## ZnInAsSe (Pmn21)
ML-r2SCAN+rVV10 results
formation enthalpy: -0.6 eV/atom

## tetragonal chalcocite (Cu2S), O_S, in the growth limit that most favours this defect
ML-r2SCAN with HSE06 band edges results
remark: further charges may be stable
formation energy for EF in the middle of the band gap: 1.1 eV

## Al0.4375In0.5625As/InSb0.1875As0.8125 (substrate: AlSb(001))
ML-HSE06 + spin-orbit coupling results
remark: this method failed a lab check
hole barrier from In0.5625Al0.4375As into InAs0.8125Sb0.1875: -0.2 eV

## MgP (Pbca, no. 61), (001) slab
ML-r²SCAN results
VBM depth below vacuum: 4.4 eV